| Formula | Symmetry | Theory | Electron effective mass m* [m0] |
|---|---|---|---|
| PtV2Rh3Sb3 | Cc | ML-r2SCAN | 1.41 |
| RbCaYBr6 | P-31c | ML-r²SCAN+rVV10 | 6.8 |
| Ca2TiWO6 | P-1 | ML-r²SCAN+U | 0.97 |
| Li2B12H12 | Fm-3 | ML-r2SCAN | 0.61 |
| MgGe4(AsO4)6 | R-3 | ML-r²SCAN+rVV10 | 0.41 |
| Rb2SrUSe4 | P2/m | ML-r²SCAN+rVV10 | 3.8 |
| KPa2Cr4Fe3Bi2O18 | P-1 | ML-r²SCAN+U | 8.7 |
| Pr2HfS5 | Pnma | ML-r2SCAN | 0.72 |
| CsTlSeO3 | P-3m1 | ML-r2SCAN | 0.74 |
| Ba8Bi4Sc3GaO24 | P-4 | ML-r2SCAN | 0.48 |
| K4Y3CeS8 | P-1 | ML-r²SCAN+rVV10 | 0.94 |
| C28H26N2S2 | P-1 | ML-r²SCAN+rVV10 | 5.2 |
| Na12ZrPb2O12 | P-1 | ML-r2SCAN | 0.48 |
| AuScF6 | P-1 | ML-r²SCAN+U+rVV10 | 6.1 |
| SrTeO4 | P4/mmm | ML-r2SCAN | 0.41 |
| NaLaO2 | Cmce | ML-r2SCAN | 0.65 |